Surrogate-model predictions for materials that may not exist.

We ran ML-r2SCAN+rVV10 on monolayer ZrSe₂/TaN(110) and found that its unrelaxed work of separation W_sep is 1.82 J/m².

We ran ML-r2SCAN+D3 on amorphous Si₁₇Te₁₃S₇₀ (at.%) (remark: a learned potential made the glass) and found that its predicted electronic band gap ignoring tail states is 1.86 eV.

We ran ML-DFT-r2SCAN on ZnNiCr₄O₈ in F4̄3m (remark: without LO-TO splitting) and found that its highest phonon wavenumber at q = 0 (without LO–TO splitting) is 678 cm⁻¹.

When a (112)-oriented SrHfO₃ surface in Pnma is calculated with ML-DFT-r2SCAN, the γ_surf is 1.47 J/m².